Predictions of a model fitted to DFT for materials that may not exist.

Formula & Functional & Rigid work of separation [J/m²] \\
\hline
PdTe$_{2}$/single-layer ZrSe$_{3}$ junction & ML-r2SCAN+rVV10 & 0.3 \\
Cu (111)/single-layer WSSe (Se side down) junction & ML-r2SCAN+rVV10 & 0.7 \\
Ti (11$\bar{2}$0)/single-layer phosphorene junction & ML-r2SCAN+rVV10 & 7.0 \\
monolayer MoS2 on Ta(110) & ML-r2SCAN+rVV10 & 2.4 \\
monolayer MoS2 on VS2 & ML-r2SCAN+rVV10 & 0.3 \\
Ti (11$\bar{2}$0)/single-layer BiOI junction & ML-r2SCAN+rVV10 & 1.5 \\
monolayer WSi2N4 on Ru(11-20) & ML-r2SCAN+rVV10 & 0.9 \\
Pd (111)/single-layer WSSe (S side down) junction & ML-r2SCAN+rVV10 & 1.3 \\
Ca$_{2}$N/single-layer Bi$_{2}$Se$_{3}$ junction & ML-r2SCAN+rVV10 & 2.8 \\
monolayer GaS on Ag(111) & ML-r2SCAN+rVV10 & 0.4 \\
monolayer SnO on CuZn(110) & ML-r2SCAN+rVV10 & 0.9 \\
VSe$_{2}$/single-layer TiS$_{3}$ junction & ML-r2SCAN+rVV10 & 0.3 \\
Td-MoTe$_{2}$/single-layer GaSe junction & ML-r2SCAN+rVV10 & 0.2 \\
Au (100)/single-layer WSi$_{2}$N$_{4}$ junction & ML-r2SCAN+rVV10 & 0.5 \\
monolayer InSe on Ru(11-20) & ML-r2SCAN+rVV10 & 4.3 \\
Ti$_{2}$CCl$_{2}$/single-layer HfS$_{2}$ junction & ML-r2SCAN+rVV10 & 0.2 \\
Zr (0001)/single-layer BiOI junction & ML-r2SCAN+rVV10 & 1.2 \\
Ti (0001)/single-layer Sb$_{2}$Te$_{3}$ junction & ML-r2SCAN+rVV10 & 4.0 \\
IrTe$_{2}$/single-layer SnS junction & ML-r2SCAN+rVV10 & 0.4 \\
Pt (111)/single-layer GeSe junction & ML-r2SCAN+rVV10 & 2.2 \\
1T-TaSe$_{2}$/single-layer α-In$_{2}$Se$_{3}$ (octahedral In down) junction & ML-r2SCAN+rVV10 & 0.3 \\
Mg (0001)/single-layer SnSe$_{2}$ junction & ML-r2SCAN+rVV10 & 6.5 \\
Ni (100)/single-layer PtTe$_{2}$ junction & ML-r2SCAN+rVV10 & 1.9 \\
monolayer MoTe2 on Mo(110) & ML-r2SCAN+rVV10 & 1.6 \\